Calculated results with some random noise added

A fluorine–sodium defect pair (F$_{O}$–Na$_{Mg}$) in magnesium oxide (MgO) was studied in approximate HSE, where its binding energy for E$_{F}$ at the VBM (positive = bound) equals 0.58 eV.